Surrogate-model predictions

Calculations on Sn(110) (I4₁/amd) covered by FeSn(0001) (P6/mmm) with ML-predicted r2SCAN+rVV10 yield a work of separation per unit area of 2.29 J m-2.
With ML-predicted r2SCAN+rVV10, we obtain for SrCl₂(111) (Fm-3m) covered by SrMg₂As₂(0001) (P-3m1) a work of separation per unit area of 0.28 J m-2.
Calculations on I4/mmm BaO2(001) on R-3m RbLaO2(10-14) with ML-predicted r2SCAN+rVV10 yield a work of separation per unit area of 0.92 J m-2.
With ML-predicted r2SCAN+rVV10, we obtain for CsAgO(110) (I4/m) covered by BaMg₂Sb₂(10-11) (P-3m1) a work of separation per unit area of 0.59 J m-2.
Calculations on W(100) (Im-3m) covered by Nb₃Si(100) (P4₂/n) with ML-predicted r2SCAN+rVV10 yield a work of separation per unit area of 5.54 J m-2.
Calculations on Cd(10-11) (P6₃/mmc) covered by AuSn₄(010) (Ccce) with ML-predicted r2SCAN+rVV10 yield a work of separation per unit area of 1.01 J m-2.
With ML-predicted r2SCAN+rVV10, we obtain for Sb₂Se₃(100) (Pnma) covered by Cu₂S(101) (P4₃2₁2) a work of separation per unit area of 0.52 J m-2.
With ML-predicted r2SCAN+rVV10, we obtain for Im-3m Mo(110) on P-3m1 CaI2(0001) (remark: this method failed a lab check: work of separation) a work of separation per unit area of 0.33 J m-2.
Calculations on NaHF₂(01-12) (R-3m) covered by CsPbF₃(100) (Pm-3m) with ML-predicted r2SCAN+rVV10 yield a work of separation per unit area of 0.33 J m-2.
With ML-predicted r2SCAN+rVV10, we obtain for RbO(001) (Immm) covered by Ni₃Se₂(01-12) (R32) (remark: this method failed a lab check: work of separation) a work of separation per unit area of 0.62 J m-2.
Calculations on Fe₃Si(111) (Fm-3m) covered by Ni₃Si(110) (Pm-3m) with ML-predicted r2SCAN+rVV10 yield a work of separation per unit area of 5.33 J m-2.
Calculations on Ru(10-11) (P6₃/mmc) covered by TiAl₃(101) (I4/mmm) with ML-predicted r2SCAN+rVV10 yield a work of separation per unit area of 5.02 J m-2.
Calculations on Ti₃Se₄(10-10) (P6₃/m) covered by Sn(110) (I4₁/amd) with ML-predicted r2SCAN+rVV10 yield a work of separation per unit area of 1.17 J m-2.
With ML-predicted r2SCAN+rVV10, we obtain for C2/m Ti8Se3(001) on P63/mmc NiSb(0001) a work of separation per unit area of 3.35 J m-2.
With ML-predicted r2SCAN+rVV10, we obtain for LiBr(100) (Fm-3m) covered by Nb(100) (Im-3m) (remark: this method failed a lab check: work of separation) a work of separation per unit area of 0.71 J m-2.
With ML-predicted r2SCAN+rVV10, we obtain for CaMg₂Sb₂(0001) (P-3m1) covered by WSi₂(101) (I4/mmm) (remark: this method failed a lab check: work of separation) a work of separation per unit area of 1.39 J m-2.
Calculations on ZrTe₃(001) (P2₁/m) covered by Ti₂O(0001) (P-3m1) with ML-predicted r2SCAN+rVV10 yield a work of separation per unit area of 2.29 J m-2.
With ML-predicted r2SCAN+rVV10, we obtain for Si(111) (Fd-3m) covered by Ti₂GaN(0001) (P6₃/mmc) (remark: this method failed a lab check: work of separation) a work of separation per unit area of 4.08 J m-2.
With ML-predicted r2SCAN+rVV10, we obtain for Pb₂ZrTiO₆(110) (I4mm) [perovskite (100)] covered by VN(100) (Fm-3m) (remark: this method failed a lab check: work of separation) a work of separation per unit area of 2.42 J m-2.
Calculations on Ir(111) on W-ended W2B(001) (CuAl2 structure) with ML-predicted r2SCAN+rVV10 (remark: this method has passed no lab check, and failed one on pairs that react) yield an interface separation energy of 6.28 J m-2.
Calculations on Cmcm TlI(010) on P4mm PbTiO3(100) with ML-predicted r2SCAN+rVV10 yield a work of separation per unit area of 0.47 J m-2.
With ML-predicted r2SCAN+rVV10, we obtain for Si(110) (Fd-3m) covered by CaZrO₃(100) (Pnma) a work of separation per unit area of 1.93 J m-2.
Calculations on Sr₂Si(100) (Pnma) covered by W₅Si₃(100) (I4/mcm) with ML-predicted r2SCAN+rVV10 (remark: this method failed a lab check: work of separation) yield a work of separation per unit area of 2.17 J m-2.
Calculations on Fe(110) (Im-3m) covered by NbN(100) (Fm-3m) with ML-predicted r2SCAN+rVV10 yield a work of separation per unit area of 2.89 J m-2.
Calculations on Ba₂BiSbO₆(01-12) (R-3) covered by Co₂Al₉(001) (P2₁/c) with ML-predicted r2SCAN+rVV10 (remark: this method failed a lab check: work of separation) yield a work of separation per unit area of 1.43 J m-2.
With ML-predicted r2SCAN+rVV10, we obtain for Sr₂Ge(010) (Pnma) covered by YSi₂(103) (I4₁/amd) (remark: this method failed a lab check: work of separation) a work of separation per unit area of 1.34 J m-2.
With ML-predicted r2SCAN+rVV10, we obtain for P63/mmc PtSb(10-11) on Fm-3m RbBr(100) (remark: this method failed a lab check: work of separation) a work of separation per unit area of 0.41 J m-2.
Calculations on SiTe₂(0001) (P-3m1) covered by Rh₂P(110) (Fm-3m) with ML-predicted r2SCAN+rVV10 yield a work of separation per unit area of 1.49 J m-2.
With ML-predicted r2SCAN+rVV10, we obtain for Cu₂ZnSnSe₄(001) (I-4) covered by MoN(10-10) (P6₃mc) (remark: this method failed a lab check: work of separation) a work of separation per unit area of 1.57 J m-2.
Calculations on PrCd(111) (Pm-3m) covered by Ta₂AlC(0001) (P6₃/mmc) with ML-predicted r2SCAN+rVV10 yield a work of separation per unit area of 2.99 J m-2.
Calculations on Fm-3m YP(100) on Im-3m Na(100) with ML-predicted r2SCAN+rVV10 yield a work of separation per unit area of 0.66 J m-2.
With ML-predicted r2SCAN+rVV10, we obtain for P-6m2 NbN(10-12) on I-42d AgGaS2(101) (remark: this method failed a lab check: work of separation) a work of separation per unit area of 2.92 J m-2.